Surrogate-model predictions

A complex of F in an interstitial position and a Sr dopant on a Sc site (F<sub>i</sub>–Sr<sub>Sc</sub>) in cubic Sc<sub>2</sub>O<sub>3</sub> [#206] was studied in surrogate HSE, where its binding energy (positive if they attract) (Sr_Sc(+1) + F_i(0) → Sr_Sc–F_i(+1)) equals 1.43 eV.

A complex of an O vacancy and an In dopant on a Si site (V<sub>O</sub>–In<sub>Si</sub>) in zircon-type HfSiO<sub>4</sub> was studied in estimated HSE, where its binding energy (positive if they attract) (In_Si(-1) + v_O(0) → In_Si–v_O(-1)) equals 1.53 eV.